F7 Hg3 Tl1 (C2/m), substitutional lithium on the mercury site (Li_Hg) by ML-DD-RSH-CAM (remark: further charges may be stable) -> (0/−) charge transition level above the VBM 2.03 eV
Au1 Sc1 Ti1 (F-43m), native gold interstitial (Au_i) by ML-HSE06 hybrid DFT (remark: further charges may be stable) -> (0/−) charge transition level above the VBM 0.72 eV
Mg3 O1 Si1 (Pnma), substitutional aluminum on the silicon site (Al_Si) by ML-r2SCAN+rVV10 with HSE06 band edges (remark: further charges may be stable) -> (0/−) charge transition level above the VBM 0.07 eV
O4 Sn2 Ti1 (P42/mbc), substitutional arsenic on the tin site (As_Sn) by ML-HSE06 hybrid DFT (remark: further charges may be stable) -> (0/−) charge transition level above the VBM 1.78 eV
gallium antimonide (P63mc), substitutional tin on the antimony site (Sn_Sb) by ML-r2SCAN+rVV10 with HSE06 band edges (remark: further charges may be stable) -> (0/−) charge transition level above the VBM 0.00 eV
Al2 B2 Ba1 O7 (R32), substitutional beryllium on the boron site (Be_B) by ML-HSE06 hybrid DFT (remark: further charges may be stable) -> (0/−) charge transition level above the VBM 1.31 eV
Al1 H4 Rb1 (P42/nmc), substitutional strontium on the rubidium site (Sr_Rb) by ML-r2SCAN with HSE06 band edges (remark: further charges may be stable) -> (0/−) charge transition level above the VBM 5.46 eV
Ca6 Cu2 O15 Si4 (P2/c), substitutional lanthanum on the oxygen site (La_O) by ML-r2SCAN with HSE06 band edges (remark: further charges may be stable) -> (0/−) charge transition level above the VBM 2.55 eV